# Output of a DFT surrogate (not first-principles results)

Crystal & Symmetry & System & Theory & Migration energy ΔEm [eV] \\
\hline
SnSe & Fmm2 & Se migration by the vacancy mechanism, path: the easiest & ML-r2SCAN on a learned potential's paths & 0.69 \\
Sb2O2S & R-3m & antimony vacancy hopping, ion charge: 3, path: the easiest & ML-r2SCAN+rVV10 on a learned potential's paths & 1.11 \\
BaSc2(TeO3)4 & P-1 & barium vacancy hopping, ion charge: 2, path: the easiest & ML-r2SCAN on a learned potential's paths & 1.14 \\
ordered Sr0.5Ca0.5 & Pmmn & calcium vacancy hopping, path: the easiest & ML-r2SCAN on a learned potential's paths & 0.47 \\
AgGa4S7 & Pmn2_1 & sulfur vacancy hopping, path: the easiest & ML-r2SCAN+rVV10 on a learned potential's paths & 0.91 \\
BaMg3(P2O7)2 & P2_1/c & phosphorus vacancy hopping, ion charge: 2, path: the easiest & ML-HSE06 on a learned potential's paths & 2.05 \\
TaMnB4 & P6/mmm & boron vacancy hopping, path: the easiest & ML-r2SCAN on a learned potential's paths & 1.18 \\
La2PtO4 & Cmce & oxygen vacancy hopping, ion charge: -2, path: the easiest & ML-r2SCAN on a learned potential's paths & 0.94 \\
BeS & F-43m & beryllium vacancy hopping, ion charge: 2, path: the easiest & ML-HSE06 on a learned potential's paths & 1.66 \\
NiWO4 & P-1 & nickel vacancy hopping, ion charge: 2, path: the easiest & ML-r2SCAN on a learned potential's paths & 1.79 \\
Ca2Mo3O8 & P63mc & Ca migration by the vacancy mechanism, charge: 2, path: the easiest & ML-HSE06 on a learned potential's paths & 0.95 \\
Ca2V2O7 & P-1 & Ca migration by the vacancy mechanism, charge: 2, path: the easiest & ML-HSE06 on a learned potential's paths & 1.25 \\
SrNi2P2 & I4/mmm & Sr(i) diffusion, path: the easiest & ML-r2SCAN on a learned potential's paths & 0.61 \\
Na2CaHf3Ge2Se5O8 & C2/c & Ca migration by the vacancy mechanism, charge: 2, path: the easiest & ML-HSE06 on a learned potential's paths & 1.66 \\
Ba3Lu2O5F2 & I4/mmm & F migration by the interstitial mechanism, charge: -1, path: the easiest & ML-r2SCAN on a learned potential's paths & 0.68 \\
ordered ZnSe0.2S0.8 & I-4 & selenium vacancy hopping, ion charge: 3, path: the easiest & ML-r2SCAN+rVV10 on a learned potential's paths & 1.85 \\